Formula  Space group  Case  Theory  Conduction band minimum below the vacuum level [eV]
Zn8Hg4Te2Se7S3  P1  (001) surface, from the bulk band edges  ML-HSE06 hybrid DFT  4.42
SrSc2S4  Cccm, no. 66  (023) surface, from the bulk band edges  ML-r2SCAN meta-GGA  4.05
Ba2Be2As3  C2/m, no. 12  (001) surface, from the bulk band edges  ML-r²SCAN+rVV10  2.20
Ba2ZnPd3O6  Fmmm, no. 69  (001) surface, from the bulk band edges  ML-r2SCAN meta-GGA  0.89
Ag2ZnSiTeSe3  Cm, no. 8  (110) surface, from the bulk band edges  ML-r²SCAN+rVV10  4.56
MgHgBe2S4  I-42m, no. 121  (001) surface, from the bulk band edges  ML-r²SCAN+rVV10  3.37
NiGe(SO4)2  C2/m, no. 12  (100) surface, from the bulk band edges  ML-r²SCAN+U  4.68
Hf2UTl7Se4O6  P21/m, no. 11  (010) surface, from the bulk band edges  ML-r²SCAN+rVV10  3.10